Please note that all values here are machine-learned estimates of the indicated method's results, not actual calculations or measurements. Some random noise has been added.

Checked the ML-estimated r2SCAN segregation energy (minimum dopant energy over interface sites minus its energy within the semiconductor) for the HfGe₂/Si(110) interface with one Zr atom in an interstitial position (remark: an idealized interface) and got -1.66 eV.
For an interstitial Nb atom at the interface that Si(110) forms with Ti₃Pt₅ (remark: an idealized interface), we find the ML-estimated r2SCAN best-site segregation energy to be -2.3 eV.
ML-estimated r2SCAN puts the interfacial dopant segregation energy for the Cu_i defect placed at the amorphous Si₀.₉Ge₀.₁O₂-on-Si(100) interface (remark: an idealized interface; a learned potential made the glass) at -0.7 eV.
The ML-estimated r2SCAN segregation energy (dopant energy at the best interface site minus that inside the semiconductor) for a single F interstitial at the junction of Yb and Si(100) (remark: an idealized interface) is -3.8 eV.
With exchange and correlation described by ML-estimated r2SCAN, the solute segregation energy (energy with the dopant at its preferred interface site less that with it in the semiconductor) for Al occupying one Si site located at the SiGe(110)/CoSi₂ boundary (remark: an idealized interface) is -0.6 eV.
Method: ML-estimated r2SCAN; property: dopant segregation energy (best interface site relative to the semiconductor interior, negative if the interface is preferred); structure: N on a host lattice site at the junction of CaGe and SiGe(100) (remark: an idealized interface); value: -0.27 eV.
The ML-estimated r2SCAN segregation energy (energy change on moving the dopant from inside the semiconductor to its most stable interface site) for Zr at an interstitial site at the plane of contact between amorphous Ho₀.₇Si₀.₃O₁.₄₁N₀.₁₆ and Ge(100) (remark: an idealized interface; a learned potential made the glass) is -5.26 eV.
ML-estimated r2SCAN | the Zn interstitial at the buried interface of Nb₃Ge (A15)-covered Si(111) (remark: an idealized interface) | interface segregation energy (lowest-energy interface site minus semiconductor bulk site) | -2.31 eV
Our ML-estimated r2SCAN estimate of the bulk-to-interface transfer energy (dopant energy at the best interface site minus that in the semiconductor) for an interstitial S atom at the Si(111) face beneath a layer of Hf₃Si₂ (remark: an idealized interface) is -2.05 eV.
Property: interface segregation energy; system: a substitutional S atom at the plane of contact between VGe₂ and Si(110) (remark: an idealized interface); ML-estimated r2SCAN value: about -2.9 eV.
ML-estimated r2SCAN | Ru at an interstitial site at the interface that Ge(111) forms with ZrGe₂ (remark: an idealized interface) | dopant segregation energy (best interface site relative to the semiconductor interior, negative if the interface is preferred) | -3.6 eV
When the N_Si substitutional defect at the interface between Nb₃Rh and Si(110) (remark: an idealized interface) is treated with ML-estimated r2SCAN, the dopant segregation energy (positive if the dopant prefers the semiconductor interior to every interface site) is -4.2 eV.
We report the ML-estimated r2SCAN best-site segregation energy for B on a host lattice site at an interface site in the Rh₂Ge/Si(100) stack (remark: an idealized interface) as -0.20 eV.
